# Estimates from a network trained on simulations (not simulated directly)

When monoclinic CsICl4 (C2/c) is calculated with ML-r2SCAN shifted to the HSE06 gap with spin–orbit coupling, the η_max of an ideal 0.5 μm thick solar cell (direct transitions only) is 2.4 %. We ran ML-r2SCAN shifted to the HSE06 gap on triclinic FrAsBrF3 (P-1) and found that its η_max of an ideal 0.5 μm thick solar cell (direct transitions only) is 0.0 %. When trigonal CLYC (P-3m1) is calculated with ML-r2SCAN+rVV10 shifted to the HSE06 gap, the η_max of an ideal 0.5 μm thick solar cell (direct transitions only) is 0.0 %. When monoclinic Sr3Ca2Ag5Te5Cl5 (C2/m) is calculated with ML-r2SCAN+rVV10 shifted to the HSE06 gap, the η_max of an ideal 0.5 μm thick solar cell (direct transitions only) is 14.1 %. When orthorhombic KCaAs3O9 (Pmna) is calculated with ML-r2SCAN shifted to the HSE06 gap, the η_max of an ideal 0.5 μm thick solar cell (direct transitions only) is 0.0 %. We ran ML-r2SCAN shifted to the HSE06 gap on trigonal CaInIO6 (P-31c) and found that its η_max of an ideal 0.5 μm thick solar cell (direct transitions only) is 0.0 %. We ran ML-r2SCAN shifted to the HSE06 gap on triclinic magnesium hydroxyphosphate (P-1) and found that its η_max of an ideal 0.5 μm thick solar cell (direct transitions only) is 0.0 %. We ran ML-r2SCAN shifted to the HSE06 gap with spin–orbit coupling on SrAgYSe3 (I212121) and found that its η_max of an ideal 0.5 μm thick solar cell (direct transitions only) is 14.9 %. When Gd4CuCr6O24 (P1) is calculated with ML-r2SCAN shifted to the HSE06 gap, the η_max of an ideal 0.5 μm thick solar cell (direct transitions only) is 20.3 %. We ran ML-r2SCAN+rVV10 shifted to the HSE06 gap on trigonal As2Ge2Se5 (P-3m1) and found that its η_max of an ideal 0.5 μm thick solar cell (direct transitions only) is 20.7 %. We ran ML-r2SCAN+U shifted to the HSE06 gap on trigonal Ba3CoPu2O9 (P-3m1) and found that its η_max of an ideal 0.5 μm thick solar cell (direct transitions only) is 8.8 %. We ran ML-r2SCAN shifted to the HSE06 gap on Cu3Ce(PO4)2 (C2/m) and found that its η_max of an ideal 0.5 μm thick solar cell (direct transitions only) is 0.7 %.